Rough figures, taken from calculations and perturbed at random.

The segregation energy from bulk Si₀.₅Ge₀.₅ obtained with approximate r2SCAN meta-GGA for substitutional Mg on Ge or Si sites at the Si₀.₅Ge₀.₅/Si(110) interface (1.19 × 10¹⁴ atoms per square centimeter) (remark: another sort of site lies lower; the alloy is an ordered stand-in) is 0.0 eV.
[approximate r2SCAN meta-GGA] The segregation energy from bulk Si₀.₇₅Ge₀.₂₅ for Al substituting for Ge or Si at the Si/Si₀.₇₅Ge₀.₂₅(001) interface (1.66 × 10¹⁴ atoms per square centimeter) (remark: the alloy is an ordered stand-in) is 0.0 eV.
For Sn in place of Ge at the interface of GaAs on Ge(110) (1.46×10¹⁴ per cm²), approximate r2SCAN meta-GGA gives the segregation energy relative to bulk germanium as about -0.03 eV.
We consider the In₀.₂₅Ga₀.₇₅N/GaN(0001) heterojunction with an interfacial Cu interstitial (2.85 × 10¹⁴ atoms per square centimeter), for which the approximate r2SCAN meta-GGA segregation energy from bulk GaN is -0.5 eV.
The segregation energy relative to bulk silicon that approximate r2SCAN meta-GGA assigns to substitutional B on Ge or Si sites at the Ge/Si(111) interface (1.95 × 10¹⁴ atoms per square centimeter) is -0.50 eV.
Approximate r2SCAN meta-GGA puts the segregation energy relative to bulk silicon for substitutional C on Ge or Si sites at the Si₀.₅Ge₀.₅/Si(111) interface (0.65 × 10¹⁴ atoms per square centimeter) (remark: the alloy is an ordered stand-in) at -0.01 eV.
Here the segregation energy relative to bulk germanium for substitutional P on Ge or Si sites at the Ge/Si₀.₂₅Ge₀.₇₅(001) interface (1.59 × 10¹⁴ atoms per square centimeter) (remark: the alloy is an ordered stand-in) is given by approximate r2SCAN meta-GGA as about -0.06 eV.
The approximate r2SCAN meta-GGA data give the segregation energy from bulk AlAs for a substitutional Cd impurity (Al or Ga site) at the AlAs/GaAs(001) interface (1.56 × 10¹⁴ atoms per square centimeter) as -0.06 eV.
The segregation energy from bulk In₀.₂₅Ga₀.₇₅As that approximate HSE06 hybrid DFT assigns to the Sb-on-As substitutional defect at the interface of In₀.₂₅Ga₀.₇₅As on (001)-oriented GaAs (1.56 × 10¹⁴ atoms per square centimeter) is 0.0 eV.
For the segregation energy relative to bulk silicon of F as an interstitial at the interface of Ge on Si(001) (0.84×10¹⁴ per cm²), approximate r2SCAN meta-GGA yields -0.34 eV.
The table lists the approximate r2SCAN meta-GGA segregation energy relative to bulk silicon for substitutional S on Ge or Si sites at the Si₀.₇₅Ge₀.₂₅/Si(110) interface (1.19 × 10¹⁴ atoms per square centimeter) (remark: the alloy is an ordered stand-in) as about -0.10 eV.
In approximate r2SCAN meta-GGA, the segregation energy from bulk GaAs associated with Si in place of Ga or In at the interface of In0.5Ga0.5P on GaAs(001) (0.78×10¹⁴ per cm²) is about -0.06 eV.
This section concerns a substitutional Si impurity (Ga or In site) at the In₀.₅Ga₀.₅As/InP(001) interface (1.43 × 10¹⁴ atoms per square centimeter) (remark: another sort of site lies lower), whose segregation energy from bulk In₀.₅Ga₀.₅As in approximate HSE06 hybrid DFT is about 0.0 eV.
We consider Be replacing Al, Ga or In at the interface of In₀.₅Al₀.₅P grown on (001) In₀.₅Ga₀.₅P (1.55 × 10¹⁴ atoms per square centimeter), for which the approximate r2SCAN meta-GGA segregation energy from bulk In₀.₅Ga₀.₅P is 0.05 eV.
For a system consisting of substitutional Zn on Ge or Si sites at the Ge/Si(110) interface (0.8 × 10¹⁴ atoms per square centimeter), the approximate r2SCAN meta-GGA segregation energy relative to bulk germanium is about 0.09 eV.
Question: For a substitutional B impurity (Ga or In site) at the In₀.₂₅Ga₀.₇₅N/GaN(0001) interface (2.85 × 10¹⁴ atoms per square centimeter), what is the segregation energy from bulk In₀.₂₅Ga₀.₇₅N in approximate HSE06 hybrid DFT? Answer: about 0.0 eV.
Evaluating the segregation energy from bulk GaAs for a substitutional Si impurity (Al or Ga site) at the Al₀.₂₅Ga₀.₇₅As/GaAs(001) interface (0.78 × 10¹⁴ atoms per square centimeter) with approximate r2SCAN meta-GGA gives about -0.05 eV.
Using approximate HSE06 hybrid DFT, we find that the segregation energy from bulk GaN for the As-on-N substitutional defect at the interface of In₀.₂₅Ga₀.₇₅N on (0001)-oriented GaN (2.85 × 10¹⁴ atoms per square centimeter) is -0.4 eV.
